# Neural-network predictions for materials that may not exist (not simulated directly)

formula & functional & remark & ideal work of separation [J m⁻²] \\
\hline
Zn(0001) on Hf-ended HfB2(0001) (aluminium diboride structure) & ML-r2SCAN+rVV10 & this method failed a lab check & 3.41 \\
Pd(001) on SiC(110) (zinc blende structure) & ML-r2SCAN+rVV10 & this method failed a lab check & 3.78 \\
Na(110)/WO3(001) interface & ML-r2SCAN+rVV10 & this method failed a lab check & 1.91 \\
Mo(110)/RuSi(110) interface & ML-r2SCAN+rVV10 & this method failed a lab check & 4.64 \\
Al3Sc(111)/CeO2(110) interface & ML-r2SCAN+rVV10 & this method failed a lab check & 2.08 \\
TiAl(101)/N-terminated Ti3AlN(001) interface & ML-r2SCAN+rVV10 & this method failed a lab check & 3.00 \\
Ru(0001)/LiTaO3(10−10) interface & ML-r2SCAN+rVV10 & this method failed a lab check & 1.45 \\
Hf(0001)/ReO3(110) interface & ML-r2SCAN+rVV10 & this method failed a lab check & 5.01 \\
Au(111) on TiN(110) (rock salt structure) & ML-r2SCAN+rVV10 & this method failed a lab check & 2.36 \\
CoAl(110)/IrSi(010) interface & ML-r2SCAN+rVV10 & this method failed a lab check & 3.89 \\
CuAu(101)/baddeleyite-structured ZrO2(111) interface & ML-r2SCAN+rVV10 & this method failed a lab check & 0.85 \\
Ta(110)/KMgF3(110) interface & ML-r2SCAN+rVV10 & this method failed a lab check & 0.87 \\
Ru(0001) on Ru-ended RuSi(111) (caesium chloride structure) & ML-r2SCAN+rVV10 & this method failed a lab check & 4.26 \\
Sb(0001)/Ni2B(112) interface & ML-r2SCAN+rVV10 & this method failed a lab check & 1.83 \\
Mo(110)/WO3(−101) interface & ML-r2SCAN+rVV10 & this method failed a lab check & 1.69 \\
Ta(110) on MgB2(10−11) (aluminium diboride structure) & ML-r2SCAN+rVV10 & this method failed a lab check & 3.80 \\
Tl(0001)/CoO-terminated PtCoO2(01−11) interface & ML-r2SCAN+rVV10 & this method failed a lab check & 1.68 \\
Ru(0001) on Mo2C(111) (ζ-Fe2N structure) & ML-r2SCAN+rVV10 & this method failed a lab check & 4.23 \\
Ca(111)/La2O3(0001) interface & ML-r2SCAN+rVV10 & this method failed a lab check & 0.86 \\
CuAu(101)/SrO(110) interface & ML-r2SCAN+rVV10 & this method failed a lab check & 1.27 \\
Sr(111)/CaF2(110) interface & ML-r2SCAN+rVV10 & this method failed a lab check & 0.59 \\
Rh(001)/TaC(110) interface & ML-r2SCAN+rVV10 & this method failed a lab check & 5.26 \\
Os(0001)/TiN(110) interface & ML-r2SCAN+rVV10 & this method failed a lab check & 4.02 \\
Cu3Au(111)/LiYF4(112) interface & ML-r2SCAN+rVV10 & this method failed a lab check & 0.44 \\